Properties predicted by machine learning for real and hypothetical materials (not simulated directly).

According to ML-r2SCAN, C15 NpRu2 has a heat of formation of -0.2 eV/atom.
At the ML-r²SCAN and r²SCAN+rVV10 level, Zn5Cd3Hg2S10 (P-4m2, tetragonal) shows a high-frequency dielectric constant of 6.1.
At the ML-r²SCAN with HSE06's shift level, a-Hf16.9Ta13Ba1.9O68.2 (remark: a learned potential made the glass; this method failed a lab check) shows a predicted E_Tauc of 4.9 eV.
According to ML-HSE06, Po3Bi2AsSe6 (P-1) has a predicted bandgap energy of 0.0 eV.
At the ML-r²SCAN with HSE06's shift level, a-Si23.3Sn10O66.7 (remark: a learned potential made the glass; this method failed a lab check) shows a predicted E_Tauc of 4.3 eV.
According to ML-r2SCAN, Rh4SbTe3 (P-6m2, hexagonal) has a K_0 of 140 GPa.
According to ML-r2SCAN, Pt3Ge3N4 (C2/m, monoclinic) has a heat of formation of 0.0 eV/atom.
At the ML-HSE06 + SOC level, the Al0.9375Ga0.0625As0.5625P0.4375/AlSb0.4375As0.5625 interface, pseudomorphic on GaAs(110) (remark: this method failed a lab check) shows a ΔE_v (Al0.9375Ga0.0625As0.5625P0.4375 relative to AlAs0.5625Sb0.4375) of -0.9 eV.
At the ML-r2SCAN level, the (101) face of Ni4Pt4Ga (I4/mmm, tetragonal) shows a specific surface energy of 2.0 J/m².
According to ML-HSE06 + SOC, the In0.25Ga0.75As0.25Sb0.75/Ga0.8125Al0.1875Sb interface, pseudomorphic on InP(001) (remark: this method failed a lab check) has a ΔE_v (In0.25Ga0.75As0.25Sb0.75 relative to Al0.1875Ga0.8125Sb) of 0.0 eV.
According to ML-r²SCAN+rVV10, a hexagonal BeO(0001)B/rhombohedral Bi2Te3(0001) stack (remark: this method failed a lab check) has a separation work of 0.4 J/m².
According to ML-r2SCAN, Pt5Cu6Ag (Cmmm, orthorhombic) has a heat of formation of -0.1 eV/atom.
At the ML model of a learned potential level, amorphous Sb27Se48Te25 shows a mass per unit volume of 5.4 g/cm^3.
According to ML-HSE06 + SOC, InAs/In0.8125Al0.1875As0.9375Sb0.0625 on InP(001) (remark: this method failed a lab check) has a ΔE_c (In0.8125Al0.1875As0.9375Sb0.0625 relative to InAs) of 0.3 eV.
According to ML-r2SCAN, TiSn7Hg8Te8O48 (P-31c, trigonal) has a high-frequency dielectric constant of 4.5.
At the ML-r2SCAN level, Al3P2IrO8 (R-3) shows a static relative permittivity of 8.